amorphous Al61Ge27Y12 oxide | ML-r²SCAN (remark: a learned potential made the glass) | predicted band gap including tail states 3.94 eV
YGe (Fm-3m) | ML-r²SCAN | predicted band gap 0.00 eV
Li$_2$BeSiS$_4$ (Pc) | ML-r2SCAN+rVV10 | predicted band gap 3.93 eV
NbTe2 on AlP(001) | ML-r²SCAN | interfacial energy 0.99 J/m²
Ca2MgWO6 (C2/m) | ML-r²SCAN | m$_e$* 1.57 m_e
BaAu$_2$SiSeS$_3$ (P1) | ML-r2SCAN and r2SCAN+rVV10 | total (electronic + ionic) dielectric constant 11.5
α-La$_2$WO$_6$, F incorporated on the O sublattice | ML-r2SCAN with HSE06 band edges (remark: further charges may be stable) | E(+1/0) - E$_{VBM}$ 3.58 eV
Y2MgPdO6 (P21/c) | ML-r2SCAN+rVV10 | bulk modulus 177 GPa
B$_2$WO$_6$ (P2$_1$2$_1$2$_1$), T = 300 K | ML-r²SCAN | phonon thermal conductivity of the isotopically pure crystal 3.02 W/m-K
Ba$_{12}$Ta$_3$Pd$_2$Rh$_5$ (P2/c) | ML-r²SCAN | E$_{form}$ -0.28 eV atom⁻¹
Pt(001) on Y2O3(110) (bixbyite structure) | ML-r2SCAN+rVV10 with HSE06 band edges | Schottky barrier Φ$_n$ 2.96 eV
C4H14F4HgN2 (P21/c) | ML-r2SCAN+rVV10 | shear modulus 7.6 GPa
Na$_2$HgGeTe$_4$ (I$\bar{4}$), Hg vacancy | ML-r2SCAN+rVV10 with HSE06 band edges (remark: further charges may be stable) | E(+1/0) - E$_{VBM}$ 0.22 eV
CaAgCoF$_6$ (C2/c), (100) surface plane | ML-r2SCAN+U | surface energy per unit area 0.38 J/m²
a-LaKNaO$_x$ (La:K:Na = 51:29:20) | ML-r2SCAN with HSE06's shift (remark: a learned potential made the glass; this method failed a lab check) | predicted optical band gap (Tauc) 4.09 eV
TiZn2CrO8 (Cc), (22-1) surface, from the bulk band edges | ML-r²SCAN | VBM depth below vacuum 7.07 eV